Estimates for ideal, clean interfaces

- hexagonal Zn(0001) on a hexagonal ZnS(0001)A substrate: surrogate r2SCAN+rVV10 (remark: this method failed a lab check: work of separation) work of separation per unit area 0.42 J/m2
- cubic LaPd3(100) on a hexagonal WN(10-10) substrate: surrogate r2SCAN+rVV10 work of separation per unit area 2.34 J/m2
- orthorhombic Ba3P4(110) on a cubic Ge(100) substrate: surrogate r2SCAN+rVV10 work of separation per unit area 1.18 J/m2
- Pm-3n V3Ge(100) on Pnma Pt2Ge3(201): surrogate r2SCAN+rVV10 work of separation per unit area 3.33 J/m2
- orthorhombic V2C(110) on an orthorhombic Ba2ZnBi2(010) substrate: surrogate r2SCAN+rVV10 (remark: this method failed a lab check: work of separation) work of separation per unit area 1.42 J/m2
- TaN(11-20) (P-62m) on a rhombohedral RbErS2(10-14) substrate: surrogate r2SCAN+rVV10 (remark: this method failed a lab check: work of separation) work of separation per unit area 0.66 J/m2
- wurtz-stannite Cu2HgSiS4(010) on a monoclinic As2Te3(001) substrate: surrogate r2SCAN+rVV10 work of separation per unit area 0.31 J/m2
- hexagonal La(0001) on a tetragonal CoSn2(101) substrate: surrogate r2SCAN+rVV10 work of separation per unit area 2.43 J/m2
- tetragonal MoSi2(001) on a tetragonal NbPd3(112) substrate: surrogate r2SCAN+rVV10 work of separation per unit area 3.87 J/m2
- MgF2(101)/RuAl(110) interface: surrogate r2SCAN+rVV10 (remark: this method failed a lab check: a work of adhesion's change between two substrates) interface separation energy 0.63 J/m2
- cubic LaSe(100) on an α-MoB(001) substrate: surrogate r2SCAN+rVV10 work of separation per unit area 2.16 J/m2
- P42/mnm V8N(100) on P4/mmm MnAl(001): surrogate r2SCAN+rVV10 work of separation per unit area 4.73 J/m2
- tetragonal Bi2O2Se(103) on a hexagonal CaIn2P2(10-10) substrate: surrogate r2SCAN+rVV10 work of separation per unit area 0.69 J/m2
- cubic LaPb3(110) on a η′-Cu6Sn5(100) substrate: surrogate r2SCAN+rVV10 work of separation per unit area 1.57 J/m2
- antifluorite Li2O(111) on a cubic SrCl2(111) substrate: surrogate r2SCAN+rVV10 work of separation per unit area 0.22 J/m2
- α-MoB(001) on a rhombohedral BaTiO3(11-20) substrate: surrogate r2SCAN+rVV10 (remark: this method failed a lab check: work of separation) work of separation per unit area 1.33 J/m2
- trigonal TiSe2(0001) on an orthorhombic Ru2Si(010) substrate: surrogate r2SCAN+rVV10 work of separation per unit area 1.33 J/m2
- tetragonal Zr2Ni(110) on a cubic Cu3Au(100) substrate: surrogate r2SCAN+rVV10 work of separation per unit area 3.57 J/m2
- hexagonal Ru(10-10) on a cubic ThN(100) substrate: surrogate r2SCAN+rVV10 work of separation per unit area 3.31 J/m2
- rhombohedral MoB2(01-12) on a hexagonal Tb(0001) substrate: surrogate r2SCAN+rVV10 work of separation per unit area 3.9 J/m2
- Fm-3m LaBi(100) on Pnma MoGe2(101): surrogate r2SCAN+rVV10 work of separation per unit area 1.59 J/m2
- P42/mnm IrO2(100) on Fd-3m ZnRh2O4(110): surrogate r2SCAN+rVV10 (remark: this method failed a lab check: work of separation) work of separation per unit area 2.62 J/m2
- orthorhombic CuTe(001) on a trigonal Ti6O(0001) substrate: surrogate r2SCAN+rVV10 work of separation per unit area 2.27 J/m2
- marcasite-type NiSb2(010) on an orthorhombic AlGaN2(010) [wurtzite (10-10)] substrate: surrogate r2SCAN+rVV10 (remark: this method failed a lab check: work of separation) work of separation per unit area 1.29 J/m2
- body-centered tetragonal In(110) on a TaN(10-10) (P-62m) substrate: surrogate r2SCAN+rVV10 work of separation per unit area 2.42 J/m2
- trigonal Sb2Te(0001) on a β′-NbRu(110) substrate: surrogate r2SCAN+rVV10 work of separation per unit area 2.13 J/m2
- CrB-type TaB(001) on a bcc Na(100) substrate: surrogate r2SCAN+rVV10 work of separation per unit area 1.26 J/m2
- orthorhombic Fe3Al2Si4(021) on a cubic Co2MnSi(111) substrate: surrogate r2SCAN+rVV10 work of separation per unit area 4.42 J/m2
- β-silicon nitride-structured Si3N4(0001)/Ti(0001) interface: surrogate r2SCAN+rVV10 (remark: this method failed its lab check) interface separation energy 4.47 J/m2
- cubic TiN(100) on a post-perovskite CaPtO3(011) substrate: surrogate r2SCAN+rVV10 (remark: this method failed a lab check: work of separation) work of separation per unit area 2.85 J/m2
- tetragonal BaSe3(100) on a scheelite-type CaZnF4(112) substrate: surrogate r2SCAN+rVV10 work of separation per unit area 0.69 J/m2
- AlB2-type ThNi2(10-10) on a trigonal Ta2C(0001) substrate: surrogate r2SCAN+rVV10 work of separation per unit area 5.26 J/m2